Surrogate-model predictions

Task: estimate the surrogate HSE result for a defect pair of substitutional carbon on the magnesium site and substitutional titanium on the magnesium site in MgO (magnesium oxide) (Fm-3m) (remark: shallow levels aren't counted).
Answer: trap depth E<sub>c</sub> − E<sub>t</sub> (−2/−3) 0.15 eV

Task: estimate the ML-r²SCAN result for diffusion of the O<sub>Mo</sub>-V<sub>Mo</sub> complex in bcc Mo.
Answer: migration barrier 1.19 eV

Q: What does ML-estimated HSE give for N migration by the vacancy mechanism in SiC (P63mc) (4H, on Si's site, paired with a vacancy of Si, charge +2)?
A: The migration barrier is 7.27 eV.

Q: What does ML-HSE give for a defect pair of substitutional boron on the aluminum site and a sodium interstitial in 2H-AlN?
A: The E<sub>b</sub> (B<sub>Al</sub><sup>+1</sup> + Na<sub>i</sub><sup>+1</sup> → (B<sub>Al</sub>-Na<sub>i</sub>)<sup>+2</sup>, positive means attraction) is 0.04 eV.

Q: What does estimated HSE give for Si on N's site next to interstitial H in wurtzite GaN (P63mc)?
A: The E<sub>b</sub> (Si<sub>N</sub><sup>+3</sup> + H<sub>i</sub><sup>+1</sup> → (Si<sub>N</sub>-H<sub>i</sub>)<sup>+4</sup>, positive means attraction) is 0.02 eV.

Task: estimate the surrogate HSE result for a defect pair of substitutional aluminum on the silicon site and a lithium interstitial in α-quartz SiO<sub>2</sub> (remark: shallow levels aren't counted).
Answer: trap level E<sub>t</sub> − E<sub>v</sub> (+1/0) 0.31 eV

Task: estimate the ML-HSE result for a defect pair of substitutional arsenic on the oxygen site and substitutional lithium on the beryllium site in wurtzite BeO (P6<sub>3</sub>mc) (remark: shallow levels aren't counted).
Answer: trap level E<sub>t</sub> − E<sub>v</sub> (−1/−2) 4.79 eV

Q: What does ML-HSE give for a defect pair of silver at a substitutional site and an iron interstitial in Si-I (remark: shallow levels aren't counted)?
A: The trap level E<sub>t</sub> − E<sub>v</sub> (0/−1) is 0.71 eV.

Q: What does surrogate r²SCAN give for migration of the carbon interstitial in polar orthorhombic HfO<sub>2</sub> (neutral charge state)?
A: The migration barrier is 1.33 eV.

Q: What does ML-predicted HSE give for Ca on Zn's site next to Sn on Zn's site in zinc-blende ZnSe (F-43m)?
A: The E<sub>b</sub> (Ca<sub>Zn</sub><sup>0</sup> + Sn<sub>Zn</sub><sup>+2</sup> → (Ca<sub>Zn</sub>-Sn<sub>Zn</sub>)<sup>+2</sup>, positive means attraction) is 0.11 eV.

Q: What does ML-r²SCAN give for migration of the rhenium interstitial in bulk 2H-WSe<sub>2</sub> (neutral charge state)?
A: The migration barrier is 1.54 eV.

Task: estimate the surrogate HSE result for Ge on Zn's site next to Y on In's site in InGaZnO4 (P2/m) (an ordered alloy).
Answer: E<sub>b</sub> (E<sub>F</sub> = E<sub>v</sub> + E<sub>g</sub>/2, positive means attraction) 0.05 eV

Q: What does surrogate HSE give for Sn on Ge's site next to interstitial Ge in diamond-cubic Ge (Fd-3m)?
A: The E<sub>b</sub> (Sn<sub>Ge</sub><sup>0</sup> + Ge<sub>i</sub><sup>+2</sup> → (Sn<sub>Ge</sub>-Ge<sub>i</sub>)<sup>+2</sup>, positive means attraction) is 0.13 eV.

Q: What does surrogate r²SCAN give for migration of the sulfur interstitial in bixbyite Y<sub>2</sub>O<sub>3</sub> (neutral charge state)?
A: The migration barrier is 1.29 eV.

Q: What does ML-predicted r²SCAN give for diffusion of the Se<sub>O</sub>-V<sub>O</sub> complex in tetragonal SrTiO<sub>3</sub> (2+ charge state)?
A: The migration barrier is 1.88 eV.

Task: estimate the estimated r²SCAN result for migration of the germanium interstitial in fluorite-type CaF<sub>2</sub> (4+ charge state).
Answer: migration barrier 2.65 eV